Estimated by a model fitted to DFT

Q: What does estimated r²SCAN+rVV10 give for nickel monoaluminide (110) grown on Sc5Si3(0001)?
A: The interface separation energy is 2.49 J m⁻².

Task: estimate the estimated r²SCAN+rVV10 result for calcium tungstate (112) grown on CaZnF4(112).
Answer: interface separation energy 1.27 J m⁻²

Q: What does estimated r²SCAN+rVV10 give for AlGaAs2(112) [zincblende (110)] grown on KYS2(10-14)?
A: The interface separation energy is 0.6 J m⁻².

Task: estimate the estimated r²SCAN+rVV10 result for nickel monoaluminide (110) grown on trigonal germanium dioxide (10-11) (remark: this method failed a lab check: work of separation).
Answer: interface separation energy 1.89 J m⁻²

Task: estimate the estimated r²SCAN+rVV10 result for P63/mmc K3P(10-10) on Pmc21 AlGaN2(100) [wurtzite (11-20)].
Answer: interface separation energy 0.74 J m⁻²

Task: estimate the estimated r²SCAN+rVV10 result for magnesium aluminate (100) grown on Ba3In2O6(001).
Answer: interface separation energy 1.99 J m⁻²

Q: What does estimated r²SCAN+rVV10 give for actinium(111) grown on tantalum diarsenide (10-1)?
A: The interface separation energy is 2.45 J m⁻².

Task: estimate the estimated r²SCAN+rVV10 result for rhenium(0001) bonded to rock salt-type tantalum nitride (110) (remark: this method has passed no lab check, and failed one on pairs that react).
Answer: work of interfacial separation per unit area 4.84 J m⁻²

Task: estimate the estimated r²SCAN+rVV10 result for Cmcm ZrGe2(001) on P-6m2 MoP(10-11).
Answer: interface separation energy 2.91 J m⁻²

Task: estimate the estimated r²SCAN+rVV10 result for orthorhombic calcium stannate (100) grown on rubidium iodate (11-20).
Answer: interface separation energy 0.93 J m⁻²

Task: estimate the estimated r²SCAN+rVV10 result for rhodium silicide (111) grown on SrGa2Te4(010) (remark: this method failed a lab check: work of separation).
Answer: interface separation energy 1.37 J m⁻²

Q: What does estimated r²SCAN+rVV10 give for erbium arsenide (100) grown on tungsten monoboride (001)?
A: The interface separation energy is 2.01 J m⁻².

Q: What does estimated r²SCAN+rVV10 give for Fm-3m InTe(100) on Fd-3m PrMg2(111)?
A: The interface separation energy is 1.9 J m⁻².

Task: estimate the estimated r²SCAN+rVV10 result for MnIr(110) grown on ZrNi3(10-10).
Answer: interface separation energy 4.66 J m⁻²

Q: What does estimated r²SCAN+rVV10 give for zirconium monogermanide (110) grown on PtSb(10-10)?
A: The interface separation energy is 1.93 J m⁻².

Task: estimate the estimated r²SCAN+rVV10 result for rhenium(0001) grown on B13C2(01-15).
Answer: interface separation energy 4.69 J m⁻²

Q: What does estimated r²SCAN+rVV10 give for LaZn5(0001) grown on trivanadium silicide (100)?
A: The interface separation energy is 3.15 J m⁻².

Task: estimate the estimated r²SCAN+rVV10 result for P63/mmc Mg(0001) on R-3c Zr3O(0001).
Answer: interface separation energy 2.52 J m⁻²

Q: What does estimated r²SCAN+rVV10 give for trivanadium silicide (110) grown on ZrIr3(100)?
A: The interface separation energy is 6.3 J m⁻².

Q: What does estimated r²SCAN+rVV10 give for titanium cobalt antimonide (110) grown on beryllium selenide (110)?
A: The interface separation energy is 0.95 J m⁻².

Task: estimate the estimated r²SCAN+rVV10 result for Fe(110) on LaInO3(100) (orthorhombic perovskite structure) (remark: this method failed a lab check: a work of adhesion's change between two substrates).
Answer: work of interfacial separation per unit area 2.08 J m⁻²

Q: What does estimated r²SCAN+rVV10 give for lead(100) grown on ruthenium diantimonide (110) (remark: this method failed a lab check: work of separation)?
A: The interface separation energy is 1.06 J m⁻².

Q: What does estimated r²SCAN+rVV10 give for Zn3Mo2O9(001) grown on Ag2BaSnS4(010)?
A: The interface separation energy is 1.02 J m⁻².

Q: What does estimated r²SCAN+rVV10 give for potassium sulfide (110) grown on bismuth oxyfluoride (001)?
A: The interface separation energy is 0.44 J m⁻².